Estimates, from a fitted model

For each compound: ML-estimated coefficient of linear thermal expansion [10⁻⁶/K]; ML-estimated thermal conductivity [W/mK]; ML-estimated highest optical phonon frequency [cm-1]
Br3RbSr is 35 0.82 165
Ca0.25Co0.75O (Fm-3m) is 13 5.6 538